Output of a DFT surrogate (not simulated directly)

Calculations on AgCrSnO4 [#74] (calculated at 300 K) with ML-DFT-r2SCAN yield a wave-like tunneling share of κ_L in percent of 7.6. Calculations on silver selenate [#12] (calculated at 300 K) with ML-DFT-r2SCAN yield a wave-like tunneling share of κ_L in percent of 25.8. With ML-DFT-r2SCAN, we obtain for Ag2CoAlO4 [I-4] (at 300 K) a wave-like tunneling share of κ_L in percent of 25.3. With ML-r2SCAN+U, we obtain for AgFeSiO4 [I-4] (at 300 K) a wave-like tunneling share of κ_L in percent of 9.7.